amorphous La-Al-Si-O (cation ratio La:Al:Si = 42:41:17) / ML-DFT-HSE06 (remark: a learned potential made the glass) / predicted band gap (tail states included): 5.4 eV
CsNa2Cu3As2 (space group R3c, #161) / ML-r2SCANh (remark: without LO-TO splitting) / top zone-centre optical mode: 292 cm⁻¹
ZnSi2O5(010) (space group C2/c, #15), from the bulk band edges / ML-DFT-HSE06 / ionization energy: 8.9 eV
Cs2Ba2Be3F12 (space group P213) / ML-DFT-HSE06 / predicted band gap: 9.4 eV
PbHf2O6(13-41) (space group R3m, #160) / ML-DFT-r2SCAN / surface energy: 1.2 J/m2
Sr3Ru/a-ZrO2 interface / ML-DFT-r2SCAN (remark: a learned potential made the glass) / rigid work of separation: 2.8 J/m2
CsB2F7(11-2) (space group C2/c, #15), from the bulk band edges / ML-DFT-r2SCAN / ionization energy: 9.8 eV
Ag2CuTaSe4 (space group P-42m, #111) / ML-DFT-HSE06 / predicted band gap: 2.3 eV
a-Y0.5Hf0.5O1.5N0.17/4H-SiC interface / ML-r2SCAN with hybrid band edges (remark: a learned potential made the glass; this method failed a lab check) / conduction-edge offset (barrier for electrons): 0.3 eV
ZnAl2GeN4 (space group I-42m), (100) surface / ML-DFT-r2SCAN / surface energy: 2.9 J/m2
Sr4FeNbO8 (space group Cmmm) / ML-DFT-HSE06 / high-frequency relative permittivity: 4.1
2L-Li2Pt(OH)6 / ML-r2SCAN+rVV10 (remark: this method failed a lab check) / W_sep: 0.72 J/m2
amorphous Zr-Ti-Hf-Al-O (cation ratio Zr:Ti:Hf:Al = 33:27:24:16) / ML-r2SCAN with HSE06's shift (remark: a learned potential made the glass; this method failed a lab check) / predicted E_Tauc: 4.4 eV
P-4m2 InGaAs2(100) [zincblende (110)] on I-42d CuGaSe2(110) / ML-r2SCAN+rVV10 (remark: this method failed a lab check) / ideal work of separation: 1.1 J/m2
La2Pt3CuGe4 (space group P-4m2, #115) / ML-DFT-r2SCAN / shear modulus G: 45 GPa
Zr2NiAl3 (space group P63/mmc) / ML-DFT-r2SCAN / predicted band gap: 0.0 eV
C-doped Al at 450 K / ML-DFT-r2SCAN / free energy change per solute atom on segregation from the bulk to grain boundaries: -0.5 eV
2L-VBiS3 / ML-r2SCAN+rVV10 (remark: this method failed a lab check) / W_sep: 0.34 J/m2
amorphous Al-Zr-Hf-Si-O (cation ratio Al:Zr:Hf:Si = 54:30:10:6) / ML-r2SCAN with HSE06's shift (remark: a learned potential made the glass; this method failed a lab check) / predicted E_Tauc: 5.5 eV
bilayer CuInP2Se6 / ML-r2SCAN+rVV10 (remark: this method failed a lab check) / W_sep: 0.28 J/m2
amorphous Ta58Al42 oxide / ML-r2SCAN with HSE06's shift (remark: a learned potential made the glass; this method failed a lab check) / predicted E_Tauc: 4.9 eV
Mg3Pd2Rh (space group P4/mmm, #123) / ML-DFT-r2SCAN / predicted band gap: 0.0 eV
amorphous Si/Hf-doped Ta2O5 (15 cation % Si and 3 cation % Hf) / ML-r2SCAN+rVV10 (remark: a learned potential made the glass) / density: 6.7 g/cm3
Mg3TiO5 (space group Cmcm) / ML-DFT-HSE06 / predicted band gap: 4.3 eV
K6LuPa3AlF24 (space group R-3, #148) / ML-DFT-r2SCAN / predicted band gap: 0.3 eV
ordered Li0.875Na0.125NbO2F2 (space group C2/c, #15) / ML-r2SCANh (remark: without LO-TO splitting) / top zone-centre optical mode: 944 cm⁻¹
CoSi3P3(001) (space group P2_1, #4), from the bulk band edges / ML-r2SCAN+rVV10 / ionization energy: 5.7 eV
Hf4TlC3 (space group P63/mmc) / ML-DFT-r2SCAN / bulk modulus B_0: 176 GPa
HgCo2Te4 (space group R-3, #148) / ML-DFT-HSE06 / predicted band gap: 0.0 eV
Nb4PtAl2(130) (space group Cmmm, #65) / ML-DFT-r2SCAN / work function φ: 4.3 eV
TiH2 contact to AlN(000-1) / ML-r2SCAN with HSE06 band edges (remark: this method failed a lab check) / electron injection barrier: 1.8 eV
ordered Zr0.5Ti0.5Al3 (space group P4/mmm, #123) / ML-DFT-PBEsol / shear modulus G: 89 GPa